Machine-learning estimates, not calculations

Q: What does ML-predicted HSE06 give for the first-neighbour pair formed by one Ga atom in place of a host Be atom and Ga substituting for Be in wurtzite BeO (P63mc)?
A: The binding energy (Fermi level at the valence band's top) is -0.83 eV.

Q: What does surrogate r2SCAN give for the -2 state of mobile interstitial O in zinc-blende AlAs?
A: The long-range migration barrier is 2.08 eV.

Q: What does ML-HSE06 give for a Mg atom occupying a Zn site next to Si replacing an O atom in crystalline InGaZnO4, with Ga and Zn ordered in rows?
A: The binding energy of the pair in charge state +2 is -0.03 eV.

Task: estimate the estimated HSE06 result for interstitial O adjacent to Ga occupying one Ge site in diamond-cubic Ge (Fd-3m).
Answer: binding energy of the complex formed via Ga_Ge(-1) + O_i(0) → Ga_Ge–O_i(-1) 0.12 eV

Task: estimate the ML-predicted HSE06 result for Ga on Si's site next to K on Si's site in 4H-SiC (P63mc) (remark: shallow levels aren't counted).
Answer: ε(+2/0) referenced to the valence band edge 0.24 eV

Task: estimate the ML-predicted HSE06 result for the first-neighbour pair formed by Cu at a site normally held by Al and the Si_Al substitutional defect in α-Al2O3 (remark: shallow levels aren't counted).
Answer: position of the +2/+1 level above the VBM 0.25 eV

Q: What does surrogate HSE06 give for Nb on Hf's site next to Nb on Hf's site in monoclinic HfO2?
A: The binding energy in the neutral charge state is 0.13 eV.

Task: estimate the estimated HSE06 result for Ag in place of one Si atom paired with interstitial Fe in diamond cubic Si (Fd-3m).
Answer: fixed-charge binding energy for Ag_Si(-1) + Fe_i(0) → Ag_Si–Fe_i(-1) 1.15 eV

Task: estimate the ML-predicted HSE06 result for the B_Ca-S_F complex in fluorite CaF2 (remark: shallow levels aren't counted).
Answer: energy of the +5/+4 transition above the valence band top 0.22 eV

Q: What does ML-HSE06 give for silicon at an indium site paired with an extra, interstitial manganese atom in bixbyite In2O3 (Ia-3)?
A: The binding energy associated with Si_In(+1) + Mn_i(0) → Si_In–Mn_i(+1) is 0.68 eV.

Q: What does surrogate HSE06 give for the Sb_Ga-Ta_Ga complex in zinc-blende GaSb?
A: The neutral binding energy is 0.18 eV.

Task: estimate the ML-r2SCAN result for the W_Sc-V_Sc pair with charge -2 in Sc2O3 (bixbyite).
Answer: migration barrier 3.05 eV